Surrogate-model predictions

Hf2N2S(01-11) [P-3m1]/Ge2As2Te5(0001) [P-3m1]; ML-estimated r2SCAN+rVV10; W_sep 0.33 J m⁻²
Hf(0001)/Sr-terminated SrSnO3(010) interface; ML-estimated r2SCAN+rVV10 (remark: this method failed a lab check: a work of adhesion's change between two substrates); W_sep 1.65 J m⁻²
PdCu3(100) [Pm-3m]/CuS2(100) [Pa-3]; ML-estimated r2SCAN+rVV10; W_sep 1.93 J m⁻²
HfSi(210) [Pnma]/TiGa3(101) [I4/mmm]; ML-estimated r2SCAN+rVV10; W_sep 2.57 J m⁻²
W(110)/Ti-terminated Ti2AlN(0001) interface; ML-estimated r2SCAN+rVV10 (remark: this method has passed no lab check, and failed one on pairs that react); W_sep 6.2 J m⁻²
Sr(10-10) [P63/mmc]/Ni3Si(100) [Pm-3m]; ML-estimated r2SCAN+rVV10; W_sep 2.48 J m⁻²
I4/mcm Mo5Si3(101) on Fd-3m ZrMo2(111); ML-estimated r2SCAN+rVV10; W_sep 5.34 J m⁻²
Cu(111)/HfSi(210) interface; ML-estimated r2SCAN+rVV10 (remark: this method has passed no lab check, and failed one on pairs that react); W_sep 2.98 J m⁻²
R-3m LiRhO2(0001) on R-3c PrAlO3(0001); ML-estimated r2SCAN+rVV10; W_sep 1.35 J m⁻²
P63mc AlN(11-20) on R-3m MgB9N(0001); ML-estimated r2SCAN+rVV10; W_sep 2.4 J m⁻²
Al(111) on SiO2(0001) (quartz structure); ML-estimated r2SCAN+rVV10 (remark: this method failed a lab check: a work of adhesion's change between two substrates); W_sep 0.25 J m⁻²
TiGa3(001) [I4/mmm]/Nb2AlC(0001) [P63/mmc]; ML-estimated r2SCAN+rVV10; W_sep 4.47 J m⁻²
Fe3Al2Si4(010) [Cmcm]/Cu6Sn5(100) [C2/c]; ML-estimated r2SCAN+rVV10; W_sep 2.16 J m⁻²
K(110)/NaCl(110) interface; ML-estimated r2SCAN+rVV10 (remark: this method failed a lab check: a work of adhesion's change between two substrates); W_sep 0.36 J m⁻²
P6/mmm MgB2(10-10) on I-42m V3S(101); ML-estimated r2SCAN+rVV10; W_sep 4.64 J m⁻²
Fm-3m Au(110) on C2/m As2Te3(001); ML-estimated r2SCAN+rVV10 (remark: this method failed a lab check: work of separation); W_sep 1.06 J m⁻²
Fm-3m TaC(100) on Fm-3m PbSe(100); ML-estimated r2SCAN+rVV10 (remark: this method failed a lab check: work of separation); W_sep 1.08 J m⁻²
P4/nmm InBi(001) on I4/mcm CuAl2(101); ML-estimated r2SCAN+rVV10; W_sep 0.81 J m⁻²
Pm-3m ScPt3(110) on I-42d CuInS2(110); ML-estimated r2SCAN+rVV10 (remark: this method failed a lab check: work of separation); W_sep 2.31 J m⁻²
TbHg(110) [Pm-3m]/K(110) [Im-3m]; ML-estimated r2SCAN+rVV10; W_sep 0.75 J m⁻²
TaN(10-10) [P-6m2]/CdBr2(0001) [P63mc] [4H polytype]; ML-estimated r2SCAN+rVV10 (remark: this method failed a lab check: work of separation); W_sep 0.22 J m⁻²
NbGe2(10-11) [P6222]/Os(10-10) [P63/mmc]; ML-estimated r2SCAN+rVV10; W_sep 4.15 J m⁻²
Co2FeAl(100) [Fm-3m]/ZnSiAs2(100) [I-42d]; ML-estimated r2SCAN+rVV10 (remark: this method failed a lab check: work of separation); W_sep 2.7 J m⁻²
Ir3Ge7(100) [Im-3m]/CrO2(100) [P42/mnm]; ML-estimated r2SCAN+rVV10; W_sep 1.46 J m⁻²